A: HO₇SmW₂ has an ML-estimated index n of 2.04.